Predictions of a model fitted to DFT for materials that may not exist:

Calculations on P4/nmm LaOBr(001) on I-42m Cu2ZnGeS4(001) with ML-r2SCAN+rVV10 (remark: this method failed a lab check) yield an ideal work of separation of 0.4 J/m².

With ML-r²SCAN, we obtain for Ba3Mg4 (I4/mmm) a B0 of 17 GPa.

With ML-HSE, we obtain for BaCr2Si2O7 (Pnma) a predicted VBM–CBM gap of 4.0 eV.

Calculations on cubic Re₄Sb₅Te₄ (100) (F4̄3m) with ML-BEEF-vdW, on RPBE's structures yield an energy of adsorption Ead of oxygen at the BEEF-vdW level of 0.6 eV.

Calculations on C2H8Br3CuNO (P-1) with ML-r2SCAN+rVV10 yield an electron band mass of 14 m0.

Calculations on trigonal ScCdLiBr₆ (P3̄1c) with ML-r2SCAN+rVV10 yield an electron band mass of 4 m0.

Calculations on monolayer WSe2 on NiTe2 with ML-r2SCAN+rVV10 with HSE06 band edges (remark: this method failed a lab check) yield an electron Schottky barrier of 1.1 eV.

Calculations on a largely disordered LaPt/a-Al₂O₃ gate stack, with 4.5 interfacial O atoms per nm² with ML-r²SCAN (remark: a learned potential made the glass) yield an unrelaxed W_sep of 2.9 J/m².

Calculations on tetragonal Ga₄Au (001) (I4₁/a) with ML-r²SCAN yield a work function Φ of 4.4 eV.

With ML-HSE, we obtain for monoclinic V₃AlSr₈O₁₆ (C2/m) a predicted VBM–CBM gap of 1.8 eV.

With ML-DFT-LDA, we obtain for trigonal CuIn₂ScYSi (P3̄1m) a G of 45 GPa.

With ML-r2SCAN+rVV10, we obtain for the (100) surface of Pt3Zn2Bi (Pmmm) a work function Φ of 4.5 eV.

Calculations on Sc8NiO4 (I4/m) with ML-r²SCAN yield a formation enthalpy of -2.0 eV per atom.

With ML-HSE06 + spin-orbit coupling, we obtain for AlAs/Al₀.₀₆₂₅Ga₀.₉₃₇₅As₀.₇₅P₀.₂₅ on a (001) GaAs substrate (remark: this method failed a lab check) a VBM of AlAs relative to Al₀.₀₆₂₅Ga₀.₉₃₇₅As₀.₇₅P₀.₂₅ of -0.5 eV.

With ML-r²SCAN, we obtain for trigonal Zn₄CdO₅ (P3m1) an ε(0) of 10.

Calculations on amorphous germanium-silicon-arsenic-sulfur (4 at.% Ge, 9 at.% Si, 8 at.% As and 79 at.% S) with an ML model of a learned potential yield a dens. of 2.1 g/cm³.